Estimates for ideal, clean interfaces

{"compound": "tetragonal Sr2TiO4(001)/trigonal La2O2Se(01-11) junction", "method": "estimated r2SCAN+rVV10", "work of separation [J/m²]": 1.06}
{"compound": "P4/nmm InBi(102) on Pnma Ni2Ge(001)", "method": "estimated r2SCAN+rVV10", "work of separation [J/m²]": 2.38}
{"compound": "Pm-3m MgAu(110) on P63/mmc Mg(10-10)", "method": "estimated r2SCAN+rVV10", "work of separation [J/m²]": 1.68}
{"compound": "tetragonal Hf5Te4(110)/cubic LuNiSb(110) junction", "method": "estimated r2SCAN+rVV10", "remark": "this method failed a lab check: work of separation", "work of separation [J/m²]": 1.36}
{"compound": "tetragonal NiSi3P4(102)/tetragonal Zr3GeO8(001) junction", "method": "estimated r2SCAN+rVV10", "work of separation [J/m²]": 0.83}
{"compound": "Os(0001) on ZnF2(100) (rutile structure)", "method": "estimated r2SCAN+rVV10", "remark": "this method has passed no lab check, and failed one on pairs that react", "work of separation [J/m²]": 0.86}
{"compound": "rhombohedral Bi4Se3(0001)/AlB2-type ThNi2(0001) junction", "method": "estimated r2SCAN+rVV10", "work of separation [J/m²]": 2.5}
{"compound": "hexagonal YB2(10-11)/B2 PrHg(111) junction", "method": "estimated r2SCAN+rVV10", "work of separation [J/m²]": 2}
{"compound": "Al(111)/MgF2(100) (rutile structure) interface", "method": "estimated r2SCAN+rVV10", "remark": "this method failed a lab check: a work of adhesion's change between two substrates", "work of separation [J/m²]": 0.25}
{"compound": "tetragonal HfSiS(001)/tetragonal ZrSiS(001) junction", "method": "estimated r2SCAN+rVV10", "work of separation [J/m²]": 1.26}
{"compound": "body-centered cubic W(100)/face-centered cubic Ac(100) junction", "method": "estimated r2SCAN+rVV10", "work of separation [J/m²]": 2.7}
{"compound": "tetragonal TaP(001)/cubic CoAl(110) junction", "method": "estimated r2SCAN+rVV10", "work of separation [J/m²]": 4.63}
{"compound": "Cu3Au-type VIr3(111)/cubic ZrMo2(111) junction", "method": "estimated r2SCAN+rVV10", "work of separation [J/m²]": 5.93}
{"compound": "monoclinic Cu6Sn5(110)/orthorhombic Cu3Ge(001) junction", "method": "estimated r2SCAN+rVV10", "work of separation [J/m²]": 2.1}
{"compound": "face-centered cubic Al(110)/tetragonal TiH2(101) junction", "method": "estimated r2SCAN+rVV10", "work of separation [J/m²]": 1.58}
{"compound": "hexagonal Pt2Ge(10-10)/cubic YIr2(100) junction", "method": "estimated r2SCAN+rVV10", "work of separation [J/m²]": 3.43}
{"compound": "cubic ScAs(100)/hexagonal TiB2(10-12) junction", "method": "estimated r2SCAN+rVV10", "work of separation [J/m²]": 2.13}
{"compound": "3C-Ag(100)/face-centered cubic Pt(100) junction", "method": "estimated r2SCAN+rVV10", "work of separation [J/m²]": 3.84}
{"compound": "F-43m BAs(111)B on P63mc ZnO(0001)B", "method": "estimated r2SCAN+rVV10", "work of separation [J/m²]": 2.6}
{"compound": "P63/mmc Dy(0001) on Pmmn Cu3Sn(021)", "method": "estimated r2SCAN+rVV10", "work of separation [J/m²]": 2.66}
{"compound": "cubic YSb(100)/hexagonal Ti2GaC(0001) junction", "method": "estimated r2SCAN+rVV10", "work of separation [J/m²]": 2.55}
{"compound": "tetragonal Ba2Nb5O9(001)/rhombohedral PdCoO2(01-15) junction", "method": "estimated r2SCAN+rVV10", "work of separation [J/m²]": 2.17}
{"compound": "Fm-3m HgPo(110) on Fd-3m ZrW2(110)", "method": "estimated r2SCAN+rVV10", "work of separation [J/m²]": 3.12}
{"compound": "cubic TmAu(100)/tetragonal K2MgH4(001) junction", "method": "estimated r2SCAN+rVV10", "remark": "this method failed a lab check: work of separation", "work of separation [J/m²]": 0.68}